Predictions of a model fitted to DFT for materials that may not exist:

CaLaAgGeTe2S2 (P-1, no. 2) | ML-r2SCAN with spin–orbit coupling | valence-band linear Rashba/Dresselhaus spin-splitting coefficient: 0.0000 eV Å
Cs3KH12Pt4 (P1) | ML-r2SCAN with spin–orbit coupling | valence-band linear Rashba/Dresselhaus spin-splitting coefficient: 0.2062 eV Å
Sr3Ca2Ge2N6 (C2/c, no. 15) | ML-r2SCAN with spin–orbit coupling | valence-band linear Rashba/Dresselhaus spin-splitting coefficient: 0.0000 eV Å
Bi4PtO7 (C2/m, no. 12) | ML-r2SCAN with spin–orbit coupling | valence-band linear Rashba/Dresselhaus spin-splitting coefficient: 0.0000 eV Å
Sc2OCl3 (C2/m, no. 12) | ML-r2SCAN with spin–orbit coupling | valence-band linear Rashba/Dresselhaus spin-splitting coefficient: 0.0000 eV Å
C7H6ClPO4S (P-1, no. 2) | ML-r2SCAN with spin–orbit coupling | valence-band linear Rashba/Dresselhaus spin-splitting coefficient: 0.0000 eV Å
NaCuHfSe3 (Pnma) | ML-r2SCAN with spin–orbit coupling | valence-band linear Rashba/Dresselhaus spin-splitting coefficient: 0.0000 eV Å
La3Y8AlAg12F48 (P3, no. 143) | ML-r2SCAN with spin–orbit coupling | valence-band linear Rashba/Dresselhaus spin-splitting coefficient: 0.0715 eV Å
InN3H7S2 (P-1, no. 2) | ML-r2SCAN with spin–orbit coupling | valence-band linear Rashba/Dresselhaus spin-splitting coefficient: 0.0000 eV Å
Ba4CaTeO8 (Cmmm, no. 65) | ML-r2SCAN with spin–orbit coupling | valence-band linear Rashba/Dresselhaus spin-splitting coefficient: 0.0000 eV Å
KRbTl2Au2Se7 (R-3, no. 148) | ML-r2SCAN with spin–orbit coupling | valence-band linear Rashba/Dresselhaus spin-splitting coefficient: 0.0000 eV Å
TbDy2InGa2Se9 (C2/m, no. 12) | ML-r2SCAN with spin–orbit coupling | valence-band linear Rashba/Dresselhaus spin-splitting coefficient: 0.0000 eV Å
C2O2F2 (Pbca) | ML-r2SCAN with spin–orbit coupling | valence-band linear Rashba/Dresselhaus spin-splitting coefficient: 0.0000 eV Å
C12F16Br2O2 (P-1) | ML-r2SCAN with spin–orbit coupling | valence-band linear Rashba/Dresselhaus spin-splitting coefficient: 0.0000 eV Å
C4H16I6N2Si (Pnnm, no. 58) | ML-r2SCAN with spin–orbit coupling | valence-band linear Rashba/Dresselhaus spin-splitting coefficient: 0.0000 eV Å
Zn(N3)2 (P21/c) | ML-r2SCAN with spin–orbit coupling | valence-band linear Rashba/Dresselhaus spin-splitting coefficient: 0.0000 eV Å
Ca2O(OTl)2 (C2/m, no. 12) | ML-r2SCAN with spin–orbit coupling | valence-band linear Rashba/Dresselhaus spin-splitting coefficient: 0.0000 eV Å
Rb2SrCaF6 (P21/c) | ML-r2SCAN with spin–orbit coupling | valence-band linear Rashba/Dresselhaus spin-splitting coefficient: 0.0000 eV Å
H14C16SeSN6O6 (C2/m) | ML-r2SCAN with spin–orbit coupling | valence-band linear Rashba/Dresselhaus spin-splitting coefficient: 0.0000 eV Å
CaB2N2H10 (C2, no. 5) | ML-r2SCAN with spin–orbit coupling | valence-band linear Rashba/Dresselhaus spin-splitting coefficient: 0.0567 eV Å
Y5Sb2P3O20 (Pmn21, no. 31) | ML-r2SCAN with spin–orbit coupling | valence-band linear Rashba/Dresselhaus spin-splitting coefficient: 0.0618 eV Å
Nd4Ta3AsO16 (P-1) | ML-r2SCAN with spin–orbit coupling | valence-band linear Rashba/Dresselhaus spin-splitting coefficient: 0.0000 eV Å
BaSrP2O7 (Pnma, no. 62) | ML-r2SCAN with spin–orbit coupling | valence-band linear Rashba/Dresselhaus spin-splitting coefficient: 0.0000 eV Å
CuSbAsO6 (C2/c, no. 15) | ML-r2SCAN with spin–orbit coupling | valence-band linear Rashba/Dresselhaus spin-splitting coefficient: 0.0000 eV Å
Zn2Ga4Bi2Te3S11 (P2/m) | ML-r2SCAN with spin–orbit coupling | valence-band linear Rashba/Dresselhaus spin-splitting coefficient: 0.0000 eV Å
RhOCl (P21/c, no. 14) | ML-r2SCAN with spin–orbit coupling | valence-band linear Rashba/Dresselhaus spin-splitting coefficient: 0.0000 eV Å
Ti(WO4)2 (C2/m, no. 12) | ML-r2SCAN with spin–orbit coupling | valence-band linear Rashba/Dresselhaus spin-splitting coefficient: 0.0000 eV Å
BaMnTaN3 (Pnma) | ML-r2SCAN with spin–orbit coupling | valence-band linear Rashba/Dresselhaus spin-splitting coefficient: 0.0000 eV Å
KI2 (C2/m) | ML-r2SCAN with spin–orbit coupling | valence-band linear Rashba/Dresselhaus spin-splitting coefficient: 0.0000 eV Å
C10H9CdNO8 (P-1, no. 2) | ML-r2SCAN with spin–orbit coupling | valence-band linear Rashba/Dresselhaus spin-splitting coefficient: 0.0000 eV Å
RbCsOsO3 (C2/c, no. 15) | ML-r2SCAN with spin–orbit coupling | valence-band linear Rashba/Dresselhaus spin-splitting coefficient: 0.0000 eV Å
SrAs2O6 (P-31m) | ML-r2SCAN with spin–orbit coupling | valence-band linear Rashba/Dresselhaus spin-splitting coefficient: 0.0000 eV Å